Estimates, from a fitted model

# ML-estimated band gap [eV]; ML-estimated temperature of fusion [K]
CeH7PdZn2 1.65 827
CsSr2Sb3O10 3.58 1706
Mn0.95Ni0.05Cd4Te5 1.71 1152
Ca0.96Sr0.04MoO4 (P2/c) 4.22 1643
Zn1.1Ga1.8Ge0.05Ti0.05O4 4.44 1877
Ba0.5Sr0.5F2 10.42 1537
Li2V4O11 2.02 1002
Pb1.6Cl0.4WO5 3.53 1188
AlP0.9Sb0.1 2.02 2024
Rb4HS2I13 1.58 580
V0.03Ti2.97O5 0.32 1992
HgSc2O4 3.61 1891
Ca3Al1.94Ga0.06N4 3.51 1901
monoclinic SnGeSe3 (P2_1/c, No. 14) 1.63 865
Y4S3O4 2.79 1868
YZn2KCl2O3 5.17 1283